Predictions of a model fitted to DFT:

Formula; Method; Smallest cross-interface atomic separation [Å]
tetragonal InPS4(100)/tetragonal NbAs(001); ML-r²SCAN+rVV10; 2.39
cubic Mg3NF3(100)/cubic La2Zr2O7(110); ML-r²SCAN+rVV10; 1.95
Fm-3m Pt(100) on P21/m HfTe3(001), fit 2; ML-r²SCAN+rVV10; 2.56
cubic Al(100)/tetragonal MnGa(101); ML-r²SCAN+rVV10; 2.54
rhombohedral Y6WO12(11-20)/cubic CsBr(110); ML-r²SCAN+rVV10; 2.85
Fm-3m NaBr(110) on Pm-3m Mg3NF3(100); ML-r²SCAN+rVV10; 2.50
Fm-3m Ag(100) on I-42d MgGeAs2(100); ML-r²SCAN+rVV10; 2.54
R-3m Bi(0001) on I-42d SiO2(001); ML-r²SCAN+rVV10; 2.23
W(110) (Im-3m)/tetragonal MoSi2(110), lattice match 4; ML-r²SCAN+rVV10; 2.54
hexagonal BeO(11-20)/orthorhombic Bi2SiO5(100); ML-r²SCAN+rVV10; 1.64
orthorhombic TiSi(210)/tetragonal Ca4Bi2O(001); ML-r²SCAN+rVV10; 2.85
cubic Li(111)/trigonal Pr2O2Se(0001); ML-r²SCAN+rVV10; 1.84
P42/nmc Nb4O5(100) on C2/m AlNbO4(001); ML-r²SCAN+rVV10; 1.96
cubic Li2S(110)/rhombohedral Ni3C(10-14), lattice match 4; ML-r²SCAN+rVV10; 2.16
I4/m Nb5Se4(100) on F-43m InP(111)B; ML-r²SCAN+rVV10; 2.51
tetragonal PbTiO3(100)/TiO2(101) (P42/mnm); ML-r²SCAN+rVV10; 1.86
Pm-3m LaPd3(111) on F-43m InSb(110); ML-r²SCAN+rVV10; 2.62
hexagonal PrBr3(10-10)/tetragonal Hf2Si(211); ML-r²SCAN+rVV10; 2.70
cubic Fe(110)/tetragonal NiF2(110); ML-r²SCAN+rVV10; 2.03
P-6m2 NbN(10-10) on P4/nmm WO3(001); ML-r²SCAN+rVV10; 2.21
tetragonal MnIr(110)/monoclinic MgWO4(010); ML-r²SCAN+rVV10; 2.02
C2/m Lu2Si2O7(010) on R-3m RbHoSe2(0001); ML-r²SCAN+rVV10; 2.68
cubic Co2MnSi(110)/cubic Si(110); ML-r²SCAN+rVV10; 2.23
cubic Ba2MgWO6(110)/cubic CaS(100); ML-r²SCAN+rVV10; 2.30